Rough figures, taken from calculations and perturbed at random

Within approximate HSE06, a Si atom occupying a Ga lattice site adjacent to a Si atom occupying a Ga lattice site in CuAu-type InGaAs$_2$ (alloy with ordered site occupancy) (remark: Si_Ga–Si_Ga(+2) can rearrange into a lower defect) is found to have a binding energy for E$_F$ = E$_v$ + E$_g$/2 (energy released on pairing) of -0.02 eV.
Within approximate HSE06, W on In's site next to a vacancy of Zn in InGaZnO4 (space group P2/m) (an ordered alloy) (remark: the host may rearrange around v_Zn(0)) is found to have a binding energy for neutral pair from neutral constituents (energy released on pairing) of 5.29 eV.